Throughout this document, values are a machine-learned model's estimates of what the named functional would produce, not calculations or measurements. Some random noise has been added.

System: the Cd (0001)/LaOBr (001) stack with Al at a coverage of 0.12 ML between the layers (remark: not checked against measurements); functional: estimated r2SCAN meta-GGA; relaxed work of separation: 0.0 J/m^2.
Estimated work of separation (relaxed, with the impurity staying on whichever surface gives the lower energy) for NiAl (110)/baddeleyite-structured HfO2 (111) with 13.7 atoms/nm² of C between film and substrate (remark: this method failed a lab check: a work of adhesion's change between two substrates) (estimated r2SCAN+rVV10): 0.60 J/m^2.
System: MgF2 (101) coated with Rh (111), with Cl at a coverage of 0.53 ML at the boundary (remark: this method failed a lab check: a work of adhesion's change between two substrates); functional: estimated r2SCAN+rVV10; work of separation: 0.3 J/m^2.
For an interstitial Co atom trapped by the dopant-decorated vacancy B4V in Ge (remark: all defects neutral), the interstitial trapping energy expected from estimated HSE06 hybrid DFT is 2.4 eV.
Method: estimated HSE06 hybrid DFT; property: Eb for neutral pair from neutral constituents (positive = bound); structure: the beryllium–zinc complex (Be_Si–Znᵢ) in Si; value: 2.9 eV.
We report the estimated r2SCAN meta-GGA segregation energy (minimum dopant energy over interface sites minus its energy within the semiconductor) for one S atom in an interstitial position at the plane of contact between YCu2 and SiGe (001) (remark: an idealized interface) as about -5.0 eV.
We consider the C adatom immediately neighbouring an extra F atom on the monolayer in 1L-MoSe2 (remark: all defects neutral), for which the estimated HSE06 hybrid DFT defect-defect binding energy is 1.05 eV.
Based on estimated r2SCAN meta-GGA, the relaxed separation work (lower of the values for leaving the impurity on the film or on the substrate) for the Nb (110)/TiAl-terminated Ti3AlC (111) stack with Cr at an areal density of 12.8 nm^-2 between the layers (remark: not checked against measurements) is estimated at 4.1 J/m^2.
Going by estimated HSE06 hybrid DFT, the binding energy (positive if they attract) (between neutral defects) for Mn on Zn's site next to S on Se's site in zinc-blende ZnSe (F-43m) should be 1.1 eV.
Estimated r2SCAN+rVV10 predicts the work of separation after relaxation for an overlayer of Nb (110) on Ta-terminated tungsten carbide-structured TaN (0001) with Al at a coverage of 1/4 ML at the buried interface (remark: this method has passed no lab check, and failed one on pairs that react) to be about 3.7 J/m^2.
Here the pairing energy (neutral defects, positive if bound) for the Zn_i–C_O pair in α-SnO is given by estimated HSE06 hybrid DFT as 1.67 eV.
Our estimated r2SCAN meta-GGA estimate of the interface segregation energy for interstitial Cl at the Ca5Si3/Ge (111) interface (remark: an idealized interface) is about -6.3 eV.
Evaluating the solute segregation energy (energy with the dopant at its preferred interface site less that with it in the semiconductor) for ZrIr2 on Si (001) with Zr at an interstitial site at the interface (remark: an idealized interface) with estimated r2SCAN meta-GGA gives -1.7 eV.
The predicted interfacial dopant segregation energy for one Ti atom in an interstitial position sitting between the TaPd3 film and the Ge (001) surface (remark: an idealized interface), using estimated r2SCAN meta-GGA, is -2.06 eV.
System: Be on a host lattice site at the plane of contact between ScZn12 and Si (111) (remark: an idealized interface); functional: estimated r2SCAN meta-GGA; interfacial dopant segregation energy: -1.5 eV.
The bulk-to-interface transfer energy (dopant energy at the best interface site minus that in the semiconductor) for an interstitial Zr atom at the plane of contact between Ni2P and Ge (111) (remark: an idealized interface), according to estimated r2SCAN meta-GGA, is -4.6 eV.
